ML estimates for real and hypothetical materials (not calculations).

P6/mmm ThNi2(10-10) on I41/amd YVO4(100) | ML-r2SCAN+rVV10 (remark: this method failed a lab check) | work of separation: 1.77 J/m²
I41/amd WB(001) on Pmc21 InGaN2(010) [wurtzite (10-10)] | ML-r2SCAN+rVV10 (remark: this method failed a lab check) | work of separation: 2.33 J/m²
cubic Ar(100) covered by cubic Ba2MgWO6(100) | ML-r2SCAN+rVV10 (remark: this method failed a lab check) | work of separation: 0.23 J/m²
orthorhombic OsAs2(101) covered by tetragonal Ti3Ge(110) | ML-r2SCAN+rVV10 (remark: this method failed a lab check) | work of separation: 3.73 J/m²
rhombohedral GeTe(11-20) covered by antifluorite Na2O(111), coincidence cell 2 | ML-r2SCAN+rVV10 (remark: this method failed a lab check) | work of separation: 0.32 J/m²
Ibam Ba2ZnSb2(110) on Pm-3m CuAu3(111) | ML-r2SCAN+rVV10 (remark: this method failed a lab check) | work of separation: 1.22 J/m²
cubic InP(111)A covered by rhombohedral PdCoO2(01-12), coincidence cell 2 | ML-r2SCAN+rVV10 (remark: this method failed a lab check) | work of separation: 1.37 J/m²
trigonal Si3N4(10-10) covered by orthorhombic Nb3B4(001) | ML-r2SCAN+rVV10 (remark: this method failed a lab check) | work of separation: 3.47 J/m²